Fe₂TiSr₂Si₇O₂₀ (P2/c, no. 13) / ML-r²SCAN+U and HSE06 / optical permittivity ε_opt 2.87
Ti₄BiKBa₂O₁₂ (Amm2, no. 38) / ML-r²SCANh / optical permittivity ε_opt 4.89
Sn₂YNaCl₈ (P2/m, no. 10) / ML-r²SCAN and r²SCAN+rVV10 / optical permittivity ε_opt 3.54
B₈Te₁₅ (P-1, no. 2) / ML-r²SCAN+U and HSE06 / optical permittivity ε_opt 8.4
W₃Cr₂SCl₁₂O₆ (P2₁/c, no. 14) / ML-r²SCAN+U and HSE06 / optical permittivity ε_opt 3.32
Na₃NpO₄(OH)₂·6H₂O (C2/c, no. 15) / ML-r²SCAN and r²SCAN+rVV10 / optical permittivity ε_opt 2.57
Ni4O(PO4)2 (P-1) / ML-PBEsol+U / optical permittivity ε_opt 3.87
GeSiTeSe₃ (P1, no. 1) / ML-HSE / optical permittivity ε_opt 7.01
In₉Cd₂V₄Sb₁₅O₄₄ (Cmcm, no. 63) / ML-r²SCAN / electronic part of the relative permittivity at the r²SCAN level 5.09
YCaON (P4/mmm, no. 123) / ML-HSE / optical permittivity ε_opt 5.33
BiCuTiO4 (Cc) / ML-r²SCAN / electronic part of the relative permittivity at the r²SCAN level 6.58
Co₃CrAl₂F₁₈ (P-6, no. 174) / ML-HSE / optical permittivity ε_opt 2.30